{"formula": "Cu3Au(111) deposited on BaO(001) (rock salt type)", "xc": "ML-r2SCAN+rVV10 with HSE06 band edges", "Ec − EF at the interface [eV]": 1.80}
{"formula": "Ti(10-11) contact to 1L arsenene", "xc": "ML-r2SCAN+rVV10 with HSE06 band edges", "remark": "this method failed a lab check", "Ec − EF at the interface [eV]": 1.26}
{"formula": "rhombohedral Sr2Ti7O16", "sg": "#148", "xc": "ML-r²SCAN", "average electron effective mass [m₀]": 6.2}
{"formula": "YAg on a Si(001) substrate, with interfacial As", "xc": "ML-r²SCAN", "areal energy density of the interface [J/m²]": -0.61}
{"formula": "orthorhombic Sr2ZnS3", "sg": "#62", "xc": "ML-r²SCAN", "average electron effective mass [m₀]": 0.47}
{"formula": "monoclinic Tl3SrPu2Te6", "sg": "#12", "xc": "ML-r2SCAN+rVV10", "ΔEf [eV atom⁻¹]": -1.10}
{"formula": "rhombohedral germanium(II) telluride", "sg": "#160", "case": "temperature: 300 K", "xc": "ML-r2SCAN+rVV10", "lattice thermal conductivity κ_pure of isotopically pure material [W/mK]": 4.2}
{"formula": "amorphous Ge0.72Sb0.05Se0.23", "xc": "ML-r2SCAN+rVV10", "remark": "a learned potential made the glass", "modulus of elasticity [GPa]": 56}
{"formula": "amorphous Sr55Zn26Ca19 oxide", "xc": "ML-r2SCAN+rVV10", "remark": "a learned potential made the glass", "modulus of elasticity [GPa]": 59}
{"formula": "NiSb(0001) [P63/mmc]/GeSb2Te4(0001) [R-3m] stack", "xc": "ML-r2SCAN+rVV10 with HSE06 band edges", "remark": "this method failed a lab check", "Ec − EF at the interface [eV]": 0.02}
{"formula": "interface between a-Al0.7Ga0.3O1.29N0.14 and 1L WS2", "xc": "ML-r2SCAN with hybrid band edges", "remark": "a learned potential made the glass; this method failed a lab check", "CBO (Al0.7Ga0.3O1.29N0.14 − WS2) [eV]": 0.94}
{"formula": "InP0.0625As0.9375/Ga0.25Al0.75As interface, (001) orientation, at the in-plane lattice constant of Al0.25Ga0.75As", "xc": "ML-HSE06 with spin–orbit coupling", "remark": "this method failed a lab check", "CBO (Al0.75Ga0.25As − InAs0.9375P0.0625) [eV]": 0.87}